These notes report only estimates from a machine-learned model of what the named methods would give, not calculations or measurements. Some random noise has been added.

In the ML-predicted HSE06 description of the nearest-neighbour configuration of Al at an interstitial site and interstitial Ti in litharge-type SnO, the neutral complex binding energy is -0.8 eV.
Modelling Ta(110) deposited over 1.1e15 H atoms per square centimetre on TiN(001) (rock salt structure) (remark: not checked against measurements) with ML-predicted r2SCAN, one finds that the relaxed work of adhesion is 0.86 J/m2.
Result for a complex of substitutional Co on the Ge site and P occupying one Ge site at nearest-neighbour separation in Ge (Fd-3m) (remark: all defects neutral), ML-predicted HSE06 level, binding energy: 1.1 eV.
The ML-predicted HSE06 result for the pair dissociation energy (energy needed to split the neutral pair into isolated neutral defects) of one N atom in place of a host As atom in the first coordination shell of one Zr atom in an interstitial position in zinc-blende GaAs is 1.1 eV.
At the ML-predicted r2SCAN level, the bulk-to-interface segregation energy for one Au atom in an interstitial position at the plane of contact between Lu (hcp) and Si(001) (remark: an idealized interface) is -3.59 eV.
The ML-predicted r2SCAN number for the interface segregation energy (referenced to the dopant inside the semiconductor, negative if the best interface site attracts it) of a single Co interstitial sitting between the amorphous SiO1.22N0.52 film and the SiGe(001) surface (remark: an idealized interface; a learned potential made the glass) is about -0.2 eV.
The pair binding strength (energy by which the neutral pair lies below its separate neutral constituents) obtained with ML-predicted HSE06 for Te at a site normally held by F with an interstitial Cl atom as its nearest neighbour in CaF2 is about 1.73 eV.
The ML-predicted r2SCAN prediction for the film-substrate work of separation (including relaxation, with the impurity remaining on the surface where it is more stable) of an overlayer of NiAl(110) on ζ-Fe2N-type V2C(111) with an amount of Cl equivalent to 0.55 ML at the buried interface (remark: not checked against measurements) is 0.1 J/m2.
Note that the ML-predicted r2SCAN film-substrate work of separation (including relaxation, with the impurity remaining on the surface where it is more stable) for an interface holding 2.5e14 O atoms per square centimetre between CuAu(101) and LiF(001) (rock salt structure) (remark: not checked against measurements) is 0.3 J/m².
ML-predicted HSE06 predicts the pairing energy (isolated neutral defects minus neutral pair, positive if bound) for Mo occupying one Zn site next to a single Bi atom replacing O in wurtzite ZnO to be about 2.09 eV.
What does ML-predicted HSE06 give for the pair dissociation energy (energy needed to split the neutral pair into isolated neutral defects) of the 1NN complex of Br occupying one S site with an extra Al atom between lattice sites in ZnS (F-43m)? 0.9 eV.
ML-predicted r2SCAN | Mg on the Ge sublattice at the interface of Ir2Si on Ge(110) (remark: an idealized interface) | interface segregation energy (lowest-energy interface site minus semiconductor bulk site) | -2.1 eV
The ML-predicted HSE06 value of the complex binding energy (sum of the two neutral formation energies minus that of the neutral pair) for the 1NN complex of interstitial Mn with interstitial vanadium in Si3N4 is 2.25 eV.
According to ML-predicted HSE06, the neutral-state binding energy for a single Y atom replacing Hf immediately neighbouring a single Sn atom replacing Hf in monoclinic HfO2 equals 0.4 eV.
